A fitted model's guesses (not simulated directly).

Task: estimate the ML-r²SCAN result for BiNa<sub>2</sub>IO<sub>6</sub> (space group P2<sub>1</sub>/c, monoclinic).
Answer: m<sub>h</sub> 1.12 m0

Task: estimate the ML-r²SCAN result for NbZnAlSi (space group Imm2) (remark: without LO-TO splitting).
Answer: highest Γ-point phonon frequency 387 cm-1

Q: What does ML-r²SCAN give for the KCaLaO<sub>2</sub>F<sub>4</sub> (110) surface (space group Cm, monoclinic)?
A: The E<sub>surf</sub> is 0.51 J m⁻².

Task: estimate the ML-r2SCAN+rVV10 result for N<sub>16</sub>H<sub>14</sub>O<sub>6</sub> (space group Pba2, orthorhombic).
Answer: effective mass of electrons 16.1 m0